{"compound": "Pd8In2Te", "space_group": "P4/mmm, tetragonal", "method": "ML-DFT-r2SCAN", "mean sound velocity vm [km/s]": 2.5}
{"compound": "Sc5TiGa6", "space_group": "Immm, orthorhombic", "method": "ML-DFT-r2SCAN", "mean sound velocity vm [km/s]": 3.1}
{"compound": "CaSn2Au", "space_group": "Cmcm, orthorhombic", "method": "ML-DFT-r2SCAN", "mean sound velocity vm [km/s]": 1.7}
{"compound": "Li3CaGaGeS6", "space_group": "P1, triclinic", "method": "ML-DFT-r2SCAN", "mean sound velocity vm [km/s]": 3.1}